Learned estimates of DFT results for known or invented materials (not simulated directly).

[ML-r²SCANh] Sb2MgGeSe4 in Pc: static ε_r = 25.3
[ML-r²SCAN+rVV10] Hg2MgSe2Te in Cmc21, #36: static ε_r = 14.9
[ML-r²SCAN] BaSeF4 in I4/mcm: static ε_r = 7.3
[ML-r²SCAN+U and HSE06] CoFeMg30O32 in P4/mmm, #123: static ε_r = 9.6
[ML-r²SCAN] MgPtTiZn in F-43m, #216: static ε_r = 34.4
[ML-r²SCAN] O19Sr4TeTi6 in P2/c, #13: static ε_r = 24.5
[ML-r²SCAN] BeNaO4V in P-3, #147: static ε_r = 7.5
[ML-r²SCAN and HSE06] BaMgPdPtO6 in P-31m: static ε_r = 10.3
[ML-r²SCAN and HSE06] BaCuO3Sr in C2/m, #12: static ε_r = 13.2
[ML-r²SCAN and r²SCAN+rVV10] AcAl2LaSe10Sr4 in P3m1, #156: static ε_r = 12.5
[ML-r²SCAN and HSE06] Ca2ZnO3 in P-3m1: static ε_r = 23.6
[ML-HSE06] P4Si3 in P63/m, #176: static ε_r = 10.7
[ML-r²SCAN] KP2S6Sb in P21, #4: static ε_r = 12.5
[ML-r²SCAN] CaGa2N2 in P63/mmc, #194: static ε_r = 15.2
[ML-r²SCAN and r²SCAN+rVV10] Ga2MgS2Se2 in R-3m, #166: static ε_r = 9.0
[ML-r²SCANh] Cl7SiZn in C2, #5: static ε_r = 4.38
[ML-PBEsol+U] CuO6SiY2 in P21/c, #14: static ε_r = 16.8
[ML-r²SCAN+U and HSE06] F2Fe3O4Si in Cc, #9: static ε_r = 8.7
[ML-r²SCAN and HSE06] Ba2F2Mn2OS2 in I4/mmm, #139: static ε_r = 17.7
[ML-r²SCAN] FeLa2LiO6 in Cc, #9: static ε_r = 28.9
[ML-r²SCAN and r²SCAN+rVV10] Ba4Cl6O in P63mc, #186: static ε_r = 7.7
[ML-r²SCAN] In3O6Tl in Ia-3, #206: static ε_r = 12.8
[ML-r²SCAN and r²SCAN+rVV10] Ag2GaPSe4 in P1, #1: static ε_r = 11.7
[ML-r²SCAN and HSE06] CdCl4O2Tm2 in P-3m1, #164: static ε_r = 8.0